orthorhombic HfVRh2 (space group Cmcm), (110) face by an ML model of the study of adsorption in HSE06+D4 (starting from r²SCAN's structures) => nitrogen adsorption energy E_ads at the HSE06-D4 level -1.64 eV
Mo5ReSe8 (space group C2/c), (11-1) surface by ML-RPBE => energy of hydrogen adsorption with the revised Perdew–Burke–Ernzerhof (RPBE) functional 0.21 eV
orthorhombic Ta5Si3 (space group Pbam), (041) face by ML-RPBE => energy of hydrogen adsorption with the revised Perdew–Burke–Ernzerhof (RPBE) functional -0.94 eV
monoclinic Ti12BeZn3 (space group P2_1/m), (10-2) face by ML-RPBE => energy of hydrogen adsorption with the revised Perdew–Burke–Ernzerhof (RPBE) functional -1.07 eV
rhombohedral Ti3B6PdPt2O18 (space group R-3), (0001) face by an ML model of the study of adsorption in HSE06 (starting from r²SCAN+rVV10's structures) => HSE06 adsorption energy of O 2.96 eV
monoclinic TiNb2S4 (space group C2/m), (100) face by ML-RPBE => energy of hydrogen adsorption with the revised Perdew–Burke–Ernzerhof (RPBE) functional -0.11 eV
ZnSiBi (space group P4/nmm), (001) surface by an ML model of the study of adsorption in HSE06 (starting from r²SCAN's structures) => HSE06 adsorption energy of Cl -0.18 eV
HfZr4C4 (space group P41), (100) surface by an ML model of the study of adsorption in HSE06 (starting from r²SCAN's structures) => adsorption energy E_ads of CO calculated with the HSE06 hybrid functional -3.41 eV
CaZr3Ge4Pd4 (space group Pnma), (210) surface by an ML model of the study of adsorption in HSE06 (starting from r²SCAN's structures) => adsorption energy E_ads of CO calculated with the HSE06 hybrid functional -1.28 eV
orthorhombic CaScNi10 (space group Pmmm), (011) face by ML-RPBE => energy of hydrogen adsorption with the revised Perdew–Burke–Ernzerhof (RPBE) functional -0.68 eV
orthorhombic Fe5Ge (space group Immm), (015) face by ML-RPBE => energy of hydrogen adsorption with the revised Perdew–Burke–Ernzerhof (RPBE) functional -0.60 eV
orthorhombic Hf2CuN (space group Cmcm), (110) face by an ML model of the study of adsorption in HSE06+D4 (starting from r²SCAN's structures) => oxygen adsorption energy E_ads at the HSE06-D4 level -2.59 eV